* Li4Y3AsS8 [P21]: ML-r²SCAN ΔH_f -1.71 eV atom⁻¹
* AgCoV2O7 [P21/c]: ML-HSE06 ΔH_f -1.82 eV atom⁻¹
* cesium tetrabromomercurate(II) [P21/c]: ML-r2SCAN+rVV10 ΔH_f -1.43 eV atom⁻¹
* Ca2HgCdMo4O16 [P-4]: ML-r2SCAN+rVV10 ΔH_f -2.27 eV atom⁻¹
* ThCoBi [F-43m]: ML-r²SCAN ΔH_f -0.43 eV atom⁻¹
* Sr3In2 [I4/mmm]: ML-PBEsol ΔH_f -0.40 eV atom⁻¹
* AlZr6N4 [P31]: ML-r²SCAN ΔH_f -1.51 eV atom⁻¹
* Mg16Sn7Ge8SiAs32 [I-4]: ML-r2SCANh ΔH_f -0.41 eV atom⁻¹
* HfNbGe2Te2 [Imm2]: ML-r²SCAN ΔH_f -0.55 eV atom⁻¹
* Y6GaSi2 [P-62m]: ML-PBEsol ΔH_f -0.55 eV atom⁻¹
* Tl8HfMo6O24 [C2/m]: ML-r²SCAN ΔH_f -1.95 eV atom⁻¹
* CaCoIrP2 [Fmmm]: ML-r²SCAN ΔH_f -0.85 eV atom⁻¹
* Rb2BaCe3F12 [C2/m]: ML-r2SCAN+U ΔH_f -3.92 eV atom⁻¹
* MgCd2P2 [P3m1]: ML-r2SCAN+rVV10 ΔH_f -0.33 eV atom⁻¹
* InSbS [Pnma]: ML-r2SCAN+rVV10 ΔH_f -0.45 eV atom⁻¹
* Mg2InGe6 [Immm]: ML-r²SCAN ΔH_f 0.06 eV atom⁻¹
* La2Ni3IrGe4 [P-4m2]: ML-r²SCAN ΔH_f -0.75 eV atom⁻¹
* Ca3Ge10Te10Se3 [R3]: ML-r2SCAN+rVV10 ΔH_f -0.47 eV atom⁻¹
* CaPd2Cu3 [P6/mmm]: ML-r²SCAN ΔH_f -0.34 eV atom⁻¹
* Nb2Cr4Si5 [Ibam]: ML-r²SCAN ΔH_f -0.36 eV atom⁻¹
* FrLiSiTe3 [P4cc]: ML-HSE06 ΔH_f -0.72 eV atom⁻¹
* NbMn2Al5 [I4/mmm]: ML-r²SCAN ΔH_f -0.35 eV atom⁻¹
* NNbMnC [P63/mmc]: ML-r²SCAN ΔH_f -0.57 eV atom⁻¹
* Sc2MgZn3Al4 [P-4m2]: ML-r²SCAN ΔH_f -0.29 eV atom⁻¹
* Na2Hg2TeO6 [C2/m]: ML-r²SCAN ΔH_f -1.14 eV atom⁻¹
* Sr4TeAsN [Pmmn]: ML-r2SCAN+rVV10 ΔH_f -1.41 eV atom⁻¹
* Cs2KNbTe4 [I-42m]: ML-r2SCAN+rVV10 ΔH_f -0.97 eV atom⁻¹
* Ba2MgTiO5 [Ima2]: ML-r2SCAN+U ΔH_f -3.19 eV atom⁻¹
* Y42Al8GaFe2Ag14 [P4/mmm]: ML-r²SCAN ΔH_f -0.25 eV atom⁻¹
* Ca3PdPt2 [Cmmm]: ML-r²SCAN ΔH_f -0.85 eV atom⁻¹
* Mn2HfSe6 [C2/m]: ML-r2SCAN+rVV10 ΔH_f -0.94 eV atom⁻¹
* Mg2Cu2Si [Fdd2]: ML-r²SCAN ΔH_f -0.10 eV atom⁻¹